None of the values below was calculated or measured; each is a machine-learned estimate of what the named method would yield. Some random noise has been added.

At the estimated r2SCAN level, the interfacial dopant segregation energy for B on the Si sublattice at the interface between HfN (rock salt) and Si(001) (remark: an idealized interface) is about -0.92 eV.
If estimated r2SCAN+rVV10 is used for the Pt(111)/LiNbO3(11-20) (lithium niobate structure) interface after the addition of a sheet density of 1.2e15 Si atoms per cm² (remark: this method failed a lab check: a work of adhesion's change between two substrates), the resulting film-substrate work of separation (including relaxation, with the impurity remaining on the surface where it is more stable) is 0.8 J/m².
In this work, the defect-defect binding energy for Ag substituting for B adjacent to the Zn_B substitutional defect in BN (F-43m) (remark: all defects neutral) at the estimated HSE06 level is 0.3 eV.
For a pair of adjacent defects in SiC (P63mc) comprising Cu at a site normally held by Si and the Si vacancy (remark: all defects neutral), estimated HSE06 gives the pairwise binding energy as 0.3 eV.
Within estimated r2SCAN+rVV10, the relaxed work of separation (cost per unit area of detaching the film, with the impurity on the more favourable face) for Ir(111) on baddeleyite-type ZrO2(111) with a sheet density of 3.0e14 F atoms per cm² trapped beneath the film (remark: this method failed a lab check: a work of adhesion's change between two substrates) comes to 1.41 J/m².
For an extra Fe atom between lattice sites next to As at a site normally held by Sb in GaSb, the pairing energy (isolated neutral defects minus neutral pair, positive if bound) expected from estimated HSE06 is 0.5 eV.
Turning to Re substituting for Zr as a nearest neighbour of a vacancy on the Si sublattice in zircon, ZrSiO4, the estimated HSE06 pair binding energy (energy of the isolated neutral defects minus that of the neutral pair) amounts to 4.5 eV.
For the pair binding energy of the V_Si defect in the first coordination shell of the F_Si substitutional defect in SiGe (remark: all defects neutral), estimated HSE06 yields 1.7 eV.
For an interface between Rh2Sn (relaxed from COD 1522864) and Si(111) containing a single Hf interstitial (remark: an idealized interface), the segregation energy per dopant atom at the estimated r2SCAN level of theory is -2.5 eV.
The estimated HSE06 number for the neutral-interstitial binding energy of Cl at an interstitial site held at the Te2V cluster in Si is 3.4 eV.
Method: estimated r2SCAN; property: best-site segregation energy (interface minus semiconductor interior); structure: the H_i defect at the interface of Si(110) with an overlayer of Sc3In (remark: an idealized interface); value: -1.76 eV.
Property: binding energy (drop in energy from two distant neutral defects to one neutral pair); system: the first-neighbour pair formed by one Al atom in an interstitial position and the Zr_i defect in zinc-blende InP; estimated HSE06 value: 0.7 eV.
This section concerns Co(0001) on spinel-type MgGa2O4(001) with F at an areal density of 10.8 nm^-2 between them (remark: not checked against measurements), whose relaxed work of separation in estimated r2SCAN is about 0.4 J/m2.
Turning to TiO2-ended cubic perovskite-type BaTiO3(001) covered first with 9.5 atoms/nm² of Zr and then with Nb(110) (remark: this method failed a lab check: a work of adhesion's change between two substrates), the estimated r2SCAN+rVV10 relaxed interfacial work of separation amounts to 2.9 J/m².
Turning to the Au(111)-on-B-ended rhenium diboride-type ReB2(0001) interface carrying 0.86 ML of Cl (remark: this method has passed no lab check, and failed one on pairs that react), the estimated r2SCAN+rVV10 relaxed work of separation (impurity left on the energetically preferred surface) amounts to 1.2 J/m².
Question: For the Os(0001)/B-ended aluminium diboride-type TiB2(0001) boundary decorated with 0.33 ML of N (remark: this method has passed no lab check, and failed one on pairs that react), what is the relaxed work of separation (cost per unit area of detaching the film, with the impurity on the more favourable face) in estimated r2SCAN+rVV10? Answer: about 2.75 J/m2.
Q: What is the estimated HSE06 neutral-state binding energy for the nearest-neighbour pair of Al at an interstitial site and a single H atom replacing Ge in germanium? A: 4.5 eV.
